# Learned estimates of DFT results for materials that may not exist

ML-r²SCAN+rVV10 with HSE06 band edges predicts that 1L-HfSe2/Zn(0001) (remark: this method failed a lab check) has an Ec − EF at the interface of 0.22 eV.
ML-r²SCAN+rVV10 with HSE06 band edges gives 1L-WSe2/Ti2CCl2 (remark: this method failed a lab check) an Ec − EF at the interface of 1.25 eV.
ML-r²SCAN+rVV10 with HSE06 band edges predicts that monolayer antimonene on Bi(01-12) (remark: this method failed a lab check) has an Ec − EF at the interface of 0.72 eV.
ML-r²SCAN+rVV10 with HSE06 band edges predicts that 1L-MoTe2/Ni(100) (remark: this method failed a lab check) has an Ec − EF at the interface of 0.71 eV.
ML-r²SCAN+rVV10 with HSE06 band edges predicts that 1L-PtS2/Al(110) (remark: this method failed a lab check) has an Ec − EF at the interface of 0.97 eV.
ML-r²SCAN+rVV10 with HSE06 band edges gives 1L-SnS2/Ru(10-10) (remark: this method failed a lab check) an Ec − EF at the interface of 0.83 eV.
ML-r²SCAN+rVV10 with HSE06 band edges predicts that 1L-ZrS3/1T-TaS2 (remark: this method failed a lab check) has an Ec − EF at the interface of 0.64 eV.
ML-r²SCAN+rVV10 with HSE06 band edges gives 1L-ZrS2/Rh(111) (remark: this method failed a lab check) an Ec − EF at the interface of 0.64 eV.
ML-r²SCAN+rVV10 with HSE06 band edges predicts that monolayer GaTe on Cd(0001) (remark: this method failed a lab check) has an Ec − EF at the interface of 0.36 eV.
ML-r²SCAN+rVV10 with HSE06 band edges predicts that 1L-HfS2/Os(10-10) (remark: this method failed a lab check) has an Ec − EF at the interface of 0.56 eV.
ML-r²SCAN+rVV10 with HSE06 band edges predicts that 1L-BiOBr/Ti2CCl2 (remark: this method failed a lab check) has an Ec − EF at the interface of -0.09 eV.
ML-r²SCAN+rVV10 with HSE06 band edges gives 1L-Bi2Te3/Cd(0001) (remark: this method failed a lab check) an Ec − EF at the interface of -0.80 eV.
ML-r²SCAN+rVV10 with HSE06 band edges predicts that monolayer WSe2 on Au(111) (remark: this method failed a lab check) has an Ec − EF at the interface of 0.93 eV.
ML-r²SCAN+rVV10 with HSE06 band edges gives 1L-MoSe2/TiS2 (remark: this method failed a lab check) an Ec − EF at the interface of 1.73 eV.
ML-r²SCAN+rVV10 with HSE06 band edges predicts that 1L-ZrS2/ZrC(100) (remark: this method failed a lab check) has an Ec − EF at the interface of 0.27 eV.